- diamond (carbon), H at an interstitial site: ML-r²SCAN with HSE06 band edges (remark: further charges may be stable) (0/-1) CTL above the VBM 3.47 eV
- amorphous Si68Sr32 oxide: ML-DFT (r2SCAN) (remark: a learned potential made the glass) energy of formation -3.06 eV/atom
- HfLaSbO₆ (P312): ML-HSE06 with spin-orbit coupling where it matters, over all directions electron effective mass m* 0.63 m0
- Pt₂La₂Te (P4/mbm), (201) slab: ML-RPBE RPBE ΔE_ads(*N) 0.17 eV